# Approximate values from a learned model (not simulated directly)

Calculations on a Tc3Ru/amorphous ZrO2 stack, interfacial oxygen 4.5 nm⁻² with ML-r²SCAN (remark: a learned potential made the glass) yield a unrelaxed work of separation of 2.75 J/m².

With an ML model of a dielectric-dependent hybrid with spin–orbit coupling, we obtain for the Sr0.5Ca0.5Zr0.75Hf0.25O3–PbTiO3 heterointerface on a (001) KNbO3 substrate (remark: this method failed a lab check) a hole barrier from the first layer into the second of -1.61 eV.

Calculations on trigonal ZrTiBi (P3m1, trigonal) with ML-r²SCAN yield a plasma frequency of 2.34 eV.

With ML-r2SCAN+rVV10 with HSE06 band edges, we obtain for a sulfur antisite on the tellurium site in triclinic ZnGa2Te3S (P1, triclinic) (in the growth that favours it most) (remark: further charges may be stable) a formation energy with Fermi level in mid gap of 0.11 eV.

Calculations on tetragonal Cs2HgO2 (101) grown on rhombohedral Bi2Te3 (0001) with ML-r2SCAN+rVV10 with HSE06 band edges yield a valence offset (film less substrate) of 0.37 eV.

Calculations on the In0.25Al0.75As0.875Sb0.125–GaAsSb (68.75% Sb) heterointerface on a (001) Al0.75Ga0.25P substrate with ML-HSE06 with spin–orbit coupling (remark: this method failed a lab check) yield a hole barrier from the first layer into the second of -0.96 eV.

With ML-r²SCAN, we obtain for monoclinic HfZr5Fe6 (Cm, monoclinic) a predicted band gap of 0.00 eV.

Calculations on a dilute Al solute in Rh (Fm-3m) with ML-r²SCAN yield a heat of solution from its element of -2.01 eV.